Rough figures, taken from calculations and perturbed at random

monoclinic HfO2 (P21/c), Sc on Hf's site next to Ta on Hf's site
functional: approximate HSE06
energy released by the reaction Sc_Hf(-1) + Ta_Hf(0) → Sc_Hf–Ta_Hf(-1): 0 eV